Machine-learning estimates, not calculations

[estimated r2SCAN+rVV10] C2/m As2Te3(001) on R-3m Bi2Te2Se(0001): work of separation = 0.29 J/m²
[estimated r2SCAN+rVV10] tetragonal CuBSe2 (110) on ferroelectric orthorhombic HfO2 (110): work of separation = 1.06 J/m²
[estimated r2SCAN+rVV10] rhombohedral Ni3S2 (21-31) on hexagonal WSe2 (0001) (remark: this method failed a lab check: work of separation): work of separation = 0.3 J/m²
[estimated r2SCAN+rVV10] cubic Cs2TeBr6 (100) on hexagonal ZnO (11-20): work of separation = 0.29 J/m²
[estimated r2SCAN+rVV10] TaN (10-10) (P-62m) on hexagonal Re (10-11): work of separation = 4.69 J/m²
[estimated r2SCAN+rVV10] Fm-3m RbH(110) on Immm CsO(010): work of separation = 0.33 J/m²
[estimated r2SCAN+rVV10] B35 CoSn (0001) on monoclinic Pt5Se4 (001): work of separation = 2.02 J/m²
[estimated r2SCAN+rVV10] cubic LaH2 (110) on ReO3-type ScF3 (110) (remark: this method failed a lab check: work of separation): work of separation = 0.9 J/m²
[estimated r2SCAN+rVV10] orthorhombic VB (010) on face-centered cubic Al (100): work of separation = 3.7 J/m²
[estimated r2SCAN+rVV10] M'-type GdTaO4 (010) on α-GaGeTe (0001): work of separation = 0.29 J/m²
[estimated r2SCAN+rVV10] face-centered cubic Au (110) on orthorhombic inverse perovskite Sr3SiO (100) (remark: this method failed a lab check: work of separation): work of separation = 2.41 J/m²
[estimated r2SCAN+rVV10] cubic Xe (111) on orthorhombic LaInO3 (110): work of separation = 0.23 J/m²